Compound & Space group & Case & Functional & Remark & Result \\
\hline
NbInB (niobium indium boride) & No. 63 & Nb–B antisite pair, charge: 0 & ML-DFT-r2SCAN & - & site-exchange energy for two neighboring atoms 4.48 eV \\
amorphous Sb35Ga9Ge11Se45 & - & - & ML-r2SCAN+D3 & a learned potential made the glass & predicted E_gap (excl. tail states) 1.28 eV \\
Mg5BeSiP10 & I-42d & - & ML-DFT-r2SCAN & - & isotropic average of the lattice thermal conductivity tensor at 300 K without isotopic disorder (phonon Boltzmann equation, r2SCAN meta-GGA) 9.0 W m⁻¹ K⁻¹ \\
HfNi3 intermetallic & No. 59 & (011) face & ML-DFT-r2SCAN & - & surface energy σ 2.43 J/m2 \\
ZrTaPd4 intermetallic & No. 65 & neutral Va_Zr, Zr-rich & ML-DFT-r2SCAN & - & formation energy E_f 3.52 eV \\
MnNbGa3Pd2 intermetallic & No. 166 & - & ML-r2SCAN, quasi-harmonic to first order & - & mean linear thermal expansion coefficient at 300 K from r2SCAN 13.3 ppm/K \\
Ta3Cu4Ge2 (tantalum copper germanide) & No. 189 & neutral Va_Ta, Ta-rich & ML-DFT-r2SCAN & - & formation energy E_f 1.55 eV \\
Ni2Ga2O5 (nickel gallium oxide) & No. 8 & temperature: 300 & ML-DFT-r2SCAN & - & isotropic average of the lattice thermal conductivity tensor at 300 K without isotopic disorder (phonon Boltzmann equation, r2SCAN meta-GGA) 17.7 W m⁻¹ K⁻¹ \\
Rh10H10O7 & P-1 & - & ML-r2SCAN+rVV10 & - & heat of formation -0.48 eV atom⁻¹ \\
1L α-In2Se3 (octahedral In down) in contact with Ga(010) & - & - & ML-r2SCAN+rVV10 & - & rigid work of separation 1.82 J/m2 \\
Nb15Rh intermetallic & No. 221 & (111) face & ML-RPBE & - & RPBE ΔE_ads(*H) -0.81 eV \\
CdNi/HfSiO4 interface, interfacial oxygen 2 nm⁻² & - & - & ML-DFT-r2SCAN & a learned potential made the glass & unrelaxed work of adhesion 1.13 J/m2 \\
Sc6ZnIn5 intermetallic & No. 65 & - & ML-DFT-r2SCAN & - & modulus of elasticity in shear 38.7 GPa \\
ZrTe2(0001) deposited on RbCl(100) & - & - & ML-r2SCAN+rVV10 with HSE06 band edges & this method failed a lab check & φBn 4.16 eV \\
Y9Ta6Nb2Si6Se3 & No. 227 & - & ML-DFT-r2SCAN & - & heat of formation -0.86 eV atom⁻¹ \\
BaMnO3 & P63/mmc & K on Ba's site & ML-DFT-HSE06 & further charges may be stable & (+1/0) thermodynamic transition level above the valence band edge 0.15 eV \\
NiSi on 4H-SiC(000-1) & - & - & ML-DFT-r2SCAN & - & interface energy per unit area 1.94 J/m2 \\
Ti5Si3 on AlAs(110) & - & - & ML-DFT-r2SCAN & - & interface energy per unit area 1.01 J/m2 \\
PtTa on amorphous HfO2 with 4.5 O/nm² between them & - & - & ML-DFT-r2SCAN & a learned potential made the glass & unrelaxed work of adhesion 3.61 J/m2 \\
CaAl2Ge2O8 & P-3 & at 300 K & ML-DFT-r2SCAN & - & κL (isotopically pure) 7.1 W m⁻¹ K⁻¹ \\
LiOH(001)/DyNiSb(110) interface, fit 2 & - & - & ML-r2SCAN+rVV10 with HSE06 band edges & 4f levels left out & valence band lineup (LiOH measured from DyNiSb) -4.85 eV \\
1L BiOI in contact with RhTe2 & - & - & ML-r2SCAN+rVV10 & - & rigid work of separation 0.24 J/m2 \\
Mg2Mn2TeWO12 & No. 1 & - & ML-DFT-HSE06 & - & high-frequency dielectric constant 4.60 \\
K2Ca2WO6 (potassium calcium tungsten oxide) & No. 12 & Va_K & an ML model of the study of a defect (r2SCAN, against HSE06's band edges, with one trapped carrier's self-interaction removed) & further charges may be stable & defect formation enthalpy at mid-gap EF under the growth conditions most favourable to the defect 0.24 eV \\
Ni2CuB (nickel copper boride) & No. 62 & - & ML-DFT-HSE06 & - & predicted band gap Eg 0.00 eV \\
LaIr2In intermetallic & No. 123 & - & ML-DFT-r2SCAN & - & heat of formation -0.41 eV atom⁻¹ \\
Zn2TeO4 & No. 20 & - & ML-r2SCAN+U & - & bulk modulus B 63 GPa \\
(011)-oriented Cs2SbF5 surface & No. 63 & - & ML-DFT-r2SCAN & - & surface energy σ 0.16 J/m2 \\
Cs2Ni5Mn2Si2O14 & P-1 & (001) surface & ML-r2SCAN+U+rVV10 & - & surface energy σ 0.27 J/m2 \\
WS2(0001) deposited on AlO2H(100) & - & - & ML-r2SCAN+rVV10 & this method failed a lab check & work of separation 0.32 J/m2 \\
Ac2InN3 & Cmc21 & - & ML-DFT-HSE06 & - & predicted band gap Eg 1.64 eV \\
Ra3In2O6 & I4/mmm & - & ML-r2SCAN+rVV10, quasi-harmonic to first order & - & mean linear thermal expansion coefficient at 300 K from r2SCAN 12.1 ppm/K \\